Calculated results with some random noise added

## monoclinic HfO2 [P21/c], C on O's site next to N on O's site
approximate HSE06 hybrid DFT results
remark: a level of C_O–N_O may be missing
association energy for neutral pair from neutral constituents (positive = bound): 3.03 eV